Estimated by a model fitted to DFT

cuprite Cu₂O, O_Cu–Te_O pair; surrogate HSE06 (remark: shallow levels aren't counted); E(2+/1+) - E_VBM 0.35 eV